Machine-learning estimates, not calculations

compound & theory & remark & result \\
\hline
I4/mmm ZrAl3(001) on P4/mmm TiAlN2(001) [rock salt (100)] & ML-r2SCAN+rVV10 & - & work of separation (WoS) 3.15 J/m² \\
Au(001) bonded to anatase-structured TiO$_2$(001) & ML-r2SCAN+rVV10 & this method failed a lab check: a work of adhesion's change between two substrates & interfacial cleavage energy 0.81 J/m² \\
Fm-3m Cs2PtCl6(110) on P42/mmc PtS(101) & ML-r2SCAN+rVV10 & - & work of separation (WoS) 0.28 J/m² \\
Al$_3$Sc(111) bonded to HfGeO$_4$(112) & ML-r2SCAN+rVV10 & this method failed a lab check: a work of adhesion's change between two substrates & interfacial cleavage energy 2.24 J/m² \\
cubic MgAl$_2$O$_4$(110)/cubic BeS(110) & ML-r2SCAN+rVV10 & - & work of separation (WoS) 1.45 J/m² \\
P213 PdGa(110) on Pnma SrSnO3(001) & ML-r2SCAN+rVV10 & this method failed a lab check: work of separation & work of separation (WoS) 1.68 J/m² \\
Fm-3m TiN(100) on Pnnm PtGe2(010) & ML-r2SCAN+rVV10 & - & work of separation (WoS) 1.43 J/m² \\
cubic HfRu(100)/hexagonal ScB$_2$(11$\bar{2}$0) & ML-r2SCAN+rVV10 & - & work of separation (WoS) 4.62 J/m² \\